A fitted model's guesses for known or invented materials:

1. Sc3AlGa2Sb6 (space group C2/m), Sc migration by the interstitial mechanism, charge: 3, path: the easiest: ML-r²SCAN+rVV10 on a learned potential's paths migration barrier 1.00 eV
2. GaCl2 (space group Pnna): ML-r²SCAN+rVV10 mean electron mass 1.08 electron masses
3. trigonal Ag2 Ge1 S4 Zr1 (space group P3_121, no. 152), germanium on the silver site (Ge_Ag): ML-DFT-HSE06 (remark: further charges may be stable) transition level above valence band (+1/0) 1.27 eV
4. orthorhombic SrSnO3(001)/trigonal SiO2(10-10): ML-r²SCAN+rVV10 with HSE06 band edges valence offset (film less substrate) 1.21 eV
5. Ni4OOs (space group P4/mmm): ML-DFT-r2SCAN plasma frequency 4.31 eV
6. Y2SiO5(001) (X2 oxyorthosilicate type) with a Mg(0001) overlayer: ML-r²SCAN+rVV10 with HSE06 band edges electron barrier 2.09 eV
7. monoclinic Eu2Mn5V4F24 (europium manganese vanadium fluoride) (space group Pm, no. 6): ML-r²SCAN+U shear modulus 25.7 GPa
8. tetragonal Hf3Te2(001) covered by cubic ZnS(110): ML-r²SCAN+rVV10 (remark: this method failed a lab check) work of separation 0.29 J/m²